Estimated by a model fitted to DFT

ML-predicted HSE06 gives I on O's site next to Lu on Hf's site in monoclinic HfO2 in P21/c a binding energy (positive if they attract) (I_O(+5) + Lu_Hf(-1) → I_O–Lu_Hf(+4)) of 1.6 eV.
ML-HSE06 gives the Cu-Hf pair (Cu_i–Hf_Ga) in beta-gallium(III) oxide in C2/m a binding energy (positive if they attract) (Fermi level at the conduction band's bottom) of 0.86 eV.
ML-predicted HSE06 predicts that Be on Si's site next to interstitial N in 4H-SiC in P63mc has a binding energy (positive if they attract) (Be_Si(0) + N_i(+2) → Be_Si–N_i(+2)) of 3.29 eV.
ML-HSE06 gives the Pd-Bi pair (Pd_Si–Bi_Si) in Si (silicon) a binding energy (positive if they attract) (Bi_Si(+1) + Pd_Si(0) → Bi_Si–Pd_Si(+1)) of 0.22 eV.